Estimates, from a fitted model

For each compound: ML-estimated volume per atom [Å³ per atom]; ML-estimated enthalpy of formation from the elements [eV/atom]
intermetallic URu3In2 | 17.76 -0.26
Rb2UPd3Se5.95S0.05 | 26.9 -1.0
KSbU2B8 | 12.21 -0.51